# Properties predicted by machine learning for possibly hypothetical materials (not simulated directly)

1. monoclinic La₃Si₂O₈F [No. 15], vacancy-mediated lanthanum self-diffusion, ion charge: 3, path: the easiest: ML-HSE06 on a learned potential's paths barrier height for migration 2.57 eV
2. ZnO/In0.125Al0.875N on ZnO(10−10): ML-HSE06 + spin-orbit coupling (remark: this method failed a lab check) valence-band edge of the first layer above that of the second layer 0.41 eV
3. rhombohedral Eu₂Re₆S₁₁ [No. 167], temperature: 300: ML-r²SCAN+rVV10 κ_L (avg., isotopically pure, 300 K, r2SCAN-BTE) 1.79 W m-1 K-1
4. amorphous (CaO)₀.₇₀₁(La₂O₃)₀.₂₉₉: ML-r²SCAN+rVV10 (remark: a learned potential made the glass) Young's modulus 69 GPa